Approximate values from a learned model for possibly hypothetical materials

ML-DFT (r2SCAN) predicts that Ru4Ge3 (C2) has a predicted band gap of 0.00 eV.

ML-r2SCAN+rVV10 predicts that Ia-3 Dy2O3(110) on R-3 TiNb3O6(10-11) (remark: this method failed a lab check) has a work of separation of 1.79 J/m².

ML-r2SCAN+rVV10 predicts that amorphous Hf0.77Zr0.14Zn0.06Pb0.03O1.91 (remark: a learned potential made the glass) has a Young's modulus of 142 GPa.

ML-DFT (r2SCAN) gives monoclinic Bi2Rh3Te2(001) (#12) an adsorption energy of CO by r2SCAN of -0.90 eV.

ML-DFT (r2SCAN) predicts that monoclinic Cl7K3Sn (#8) has an electronic permittivity by r2SCAN of 2.58.

ML-HSE06 with spin–orbit coupling gives In0.8125Al0.1875As0.875Sb0.125/Zn0.75Mg0.25Te on In0.875Al0.125As(001) (remark: this method failed a lab check) a hole barrier from the first layer into the second of 0.25 eV.

ML-r2SCAN+U predicts that orthorhombic Cs3MnO4 (#44) has a shear modulus of 10.6 GPa.

ML-DFT (r2SCAN) predicts that tetragonal IrLa5Ru2 (#140) has a predicted band gap of 0.00 eV.

ML-hybrid DFT (HSE06) predicts that cubic ordered ZnTe0.875Se0.125(110) (#216) (from the bulk band edges) has an ionization potential of 5.67 eV.

ML-r2SCAN+rVV10 with HSE06 band edges predicts that Bi(0001) on MoO3(100) (molybdite structure) has an electron barrier of 0.43 eV.

ML-DFT (r2SCAN) predicts that Ni5Ga3 deposited on GaAs(100) has an interface energy of 1.09 J/m².

ML-hybrid DFT (HSE06) gives monoclinic CaHfSe6Y2(100) (#14) (from the bulk band edges) an ionization potential of 5.58 eV.